Formula; Space group; Case; Method; Remark; Result
a-ZrO2 with a largely disordered CdPt metal gate, interfacial oxygen 7 nm⁻²; -; -; ML-r²SCAN; a learned potential made the glass; rigid work of separation 3.3 J/m2
Ba3Sc2AgH2NO8; P-1; (-121) face; ML-r²SCAN; -; E_vac − E_VBM 4.2 eV
copper dialuminide (101)/yttrium orthovanadate (100) Schottky contact; -; -; ML-r²SCAN+rVV10 with HSE06 band edges; this method failed a lab check; φBn 0.3 eV
zirconium dodecaboride (100)/niobium pentoxide (100) Schottky contact; -; -; ML-r²SCAN+rVV10 with HSE06 band edges; this method failed a lab check; φBn 0.4 eV